ML estimates:

We ran ML-DFT-r2SCAN on K5InI8 in C2/m and found that its cohesive energy per atom is 2.56 eV per atom.